Rough figures, taken from calculations and perturbed at random.

The table lists the approximate HSE06 hybrid DFT pair binding energy (neutral defects, > 0 is attractive) for Y on La's site next to interstitial O in hexagonal La2O3 (P-3m1) as about 0.1 eV.
Checked the approximate HSE06 hybrid DFT pair binding energy (neutral defects, > 0 is attractive) for the Be_C–Mg_C center in diamond (carbon) and got 6.78 eV.
The approximate HSE06 hybrid DFT value of the pair binding energy (neutral defects, > 0 is attractive) for the Nb_Mo–H_i center in molybdenite (molybdenum disulfide) (P63/mmc) is 1.3 eV.
At the approximate HSE06 hybrid DFT level, the pair binding energy (neutral defects, > 0 is attractive) for the Be_Ga–Te_Sb center in cubic gallium antimonide is about 1.3 eV.
At the approximate HSE06 hybrid DFT level, the pair binding energy (neutral defects, > 0 is attractive) for the F_i–F_i center in fluorite calcium fluoride is about 0.5 eV.
[approximate HSE06 hybrid DFT] The pair binding energy (neutral defects, > 0 is attractive) for the F_S–V_S center in 2H-molybdenum disulfide is about 0.22 eV.
When the Ga_Si–Si_C center in 4H-silicon carbide (remark: Ga_Si–Si_C can rearrange into a lower defect) is treated with approximate HSE06 hybrid DFT, the pair binding energy (neutral defects, > 0 is attractive) is 1.2 eV.
Going by approximate HSE06 hybrid DFT, the pair binding energy (neutral defects, > 0 is attractive) for the La_Hf–W_Hf center in m-hafnium oxide should be 2.9 eV.
The approximate HSE06 hybrid DFT value of the pair binding energy (neutral defects, > 0 is attractive) for the Ga_Zr–Sc_Zr center in m-zirconia (remark: the host may rearrange around Ga_Zr–Sc_Zr(0)) is about 1.6 eV.
In the case of the Sn_Si–Li_i center in quartz (silica) (P3221), the pair binding energy (neutral defects, > 0 is attractive) from approximate HSE06 hybrid DFT is about 2.6 eV.
The entry for the Be_C–Mg_C center in carbon (Fd-3m) records the approximate HSE06 hybrid DFT pair binding energy (neutral defects, > 0 is attractive) as about 6.6 eV.
[approximate HSE06 hybrid DFT] The pair binding energy (neutral defects, > 0 is attractive) for the Ge_Al–La_Al center in alpha-alumina is about 0.66 eV.
The approximate HSE06 hybrid DFT pair binding energy (neutral defects, > 0 is attractive) for the Zr_Al–V_N center in wurtzite aluminum nitride is 2.8 eV.
In this work, the pair binding energy (neutral defects, > 0 is attractive) for the B_Mg–Li_Mg center in periclase (magnesium oxide) at the approximate HSE06 hybrid DFT level is 6.45 eV.
Based on approximate HSE06 hybrid DFT, the pair binding energy (neutral defects, > 0 is attractive) for the Bi_Ge–Ga_Ge center in α-germanium is estimated at 1.17 eV.
